Surrogate-model predictions for real and hypothetical materials

Formula; Space group; Theory; Bulk modulus [GPa]
Rb6Zr2Ni2GeO10; P42/mnm, tetragonal; ML-r²SCAN; 56